Surrogate-model predictions

{"formula": "P4/nmm BiOBr(001) on Fd-3m Si(100)", "xc": "surrogate r2SCAN+rVV10", "work of separation [J/m²]": 0.32}
{"formula": "Pnma SrTa2O6 (001) on C2/c ZrMo2O8 (001)", "xc": "surrogate r2SCAN+rVV10", "work of separation [J/m²]": 1.05}
{"formula": "P63/mcm Ta5N6 (0001) on P63/mmc AuSn (10-11)", "xc": "surrogate r2SCAN+rVV10", "work of separation [J/m²]": 2.24}
{"formula": "Ir (001)/LaPO4 (010)", "xc": "surrogate r2SCAN+rVV10", "remark": "this method failed a lab check: a work of adhesion's change between two substrates", "work of separation [J/m²]": 0.86}
{"formula": "Pm-3m Pd3Sn (110) on P-6m2 TaN (11-20)", "xc": "surrogate r2SCAN+rVV10", "work of separation [J/m²]": 3.68}
{"formula": "Pm-3m TbHg (111) on P3112 V6C5 (0001)", "xc": "surrogate r2SCAN+rVV10", "work of separation [J/m²]": 3.69}
{"formula": "P-3m1 CaMg2N2 (10-11) on I4/mmm Ba2PbO4 (110)", "xc": "surrogate r2SCAN+rVV10", "work of separation [J/m²]": 1.12}
{"formula": "P4/nmm PaAs2 (001) on Fm-3m CdF2 (110)", "xc": "surrogate r2SCAN+rVV10", "remark": "this method failed a lab check: work of separation", "work of separation [J/m²]": 1.46}
{"formula": "P63mc ZnO (11-20) on R3c BiFeO3 (11-20)", "xc": "surrogate r2SCAN+rVV10", "work of separation [J/m²]": 1.56}
{"formula": "Sr(111) on SiO2(100) (rutile structure)", "xc": "surrogate r2SCAN+rVV10", "remark": "this method failed a lab check: a work of adhesion's change between two substrates", "work of separation [J/m²]": 0.86}
{"formula": "Fm-3m Al(100) on R-3 NaBiO3(0001)", "xc": "surrogate r2SCAN+rVV10", "remark": "this method failed a lab check: work of separation", "work of separation [J/m²]": 5.99}
{"formula": "Fm-3m LaTe (100) on Immm Na2PtO2 (001)", "xc": "surrogate r2SCAN+rVV10", "remark": "this method failed a lab check: work of separation", "work of separation [J/m²]": 1.21}